C₁₃H₈CuN₇S (space group #11) by ML-r2SCAN+rVV10 => formation enthalpy 0.14 eV per atom
amorphous 27.5Al₂O₃·55.1HfO₂·9.4La₂O₃·8Ta₂O₅ by ML-r2SCAN+rVV10 (remark: a learned potential made the glass) => ρ 6.90 g/cm³
film of Hf₀.₈Zn₀.₂O₁.₈ on 4H-SiC by ML-r2SCAN with hybrid band edges (remark: a learned potential made the glass; this method failed a lab check) => conduction-band offset (Hf₀.₈Zn₀.₂O₁.₈ minus 4H-SiC) 0.65 eV
BaGeSe₂ (space group #26), (1 1 2) surface plane by ML-DFT (r2SCAN) => γ_surf 0.38 J/m^2
hexagonal C(0001) deposited on tetragonal CsAuCl₃(001) by ML-r2SCAN+rVV10 with HSE06 band edges (remark: this method failed a lab check) => Ec − EF at the interface 0.26 eV
FeTi₃TaO₁₀ (space group #43) by ML-r2SCAN+U => effective mass of electrons 8.4 m0
Cmcm ScGe(001) on P21/m V2O5(001) by ML-r2SCAN+rVV10 with HSE06 band edges (remark: this method failed a lab check) => Ec − EF at the interface 0.24 eV
amorphous Ta₀.₈₆Si₀.₁₄O₁.₉₅₃N₀.₃₁₈ by ML-r2SCAN+rVV10 (remark: a learned potential made the glass) => Young's modulus E 102 GPa
P63/mmc Cr2AlC(10-10) on P-4m2 InGaAs2(001) [zincblende (100)] by ML-r2SCAN+rVV10 with HSE06 band edges (remark: this method failed a lab check) => Ec − EF at the interface 0.18 eV
Sr₂SnO₄ (space group #138), C in an interstitial position (Cᵢ) by an ML model of the study of a defect (r2SCAN, against HSE06's band edges) (remark: further charges may be stable) => mid-gap defect formation energy in the most favourable chemical-potential limit 3.14 eV
TiInB (space group #65) by ML-DFT (r2SCAN) => formation enthalpy -0.59 eV per atom
HgCa₃Te₄ (space group #115), vacant Hg site (Va(Hg)), under the most favorable growth conditions for the defect by ML-r2SCAN+rVV10 with HSE06 band edges (remark: further charges may be stable) => formation energy with the Fermi level at midgap 1.64 eV
Ca₃W₂ (space group #148), (0001) surface plane by ML-r2SCAN+rVV10 => γ_surf 0.52 J/m^2
Cu₂AuO₃ (space group #10) by ML-DFT (r2SCAN) => plasma frequency 1.95 eV
NiTlAlS4 (space group P4122) by ML-r2SCAN+rVV10 => formation enthalpy -0.65 eV per atom
Ba₂PdHfO₆ (space group #18) by ML-DFT (r2SCAN) => formation enthalpy -2.66 eV per atom
amorphous Ge₂₀Sb₂₂Te₅₈ by ML-r2SCAN with HSE06's shift (remark: a learned potential made the glass; this method failed a lab check) => predicted Tauc band gap 0.56 eV
I4/mmm MoSi2(110) on Fd-3m La2Hf2O7(110) by ML-r2SCAN+rVV10 with HSE06 band edges (remark: this method failed a lab check) => Ec − EF at the interface 2.20 eV
Ti₂N on GaN(0001̄) by ML-r2SCAN with HSE06 band edges (remark: this method failed a lab check) => Ec − EF at the interface 0.76 eV
amorphous Hf62Ti25P13 oxide by ML-DFT (r2SCAN) (remark: a learned potential made the glass) => static dielectric constant 17.4
ScBSi (space group Pnma) by ML-DFT (r2SCAN) => bulk resistivity at room temperature 21.5 μΩ·cm
Mg₁₆Hf₁₅TiN₃₂ (space group #115), (1 0 0) surface plane by ML-DFT (r2SCAN) => ionization potential (IP) 4.01 eV
Ca3BiP (space group Pm-3m), P on Bi's site, in the growth that favours it most by ML-r2SCAN with HSE06 band edges (remark: further charges may be stable) => formation energy with the Fermi level at midgap 0.45 eV
Sn(100) on O-ended PtCoO2(0001) (delafossite structure) by ML-r2SCAN+rVV10 (remark: this method failed a lab check) => ideal work of separation (W_sep) 2.40 J/m^2